Surrogate-model predictions

[estimated r2SCAN] InP (F-43m), Nb_In bound to a nearest-neighbour In vacancy in charge state -1, zinc-blende: energy barrier for diffusion (excluding formation) = 1.76 eV
[estimated r2SCAN] Al2O3, interstitial Sb carrying total charge +1, corundum: energy barrier for diffusion (excluding formation) = 2.19 eV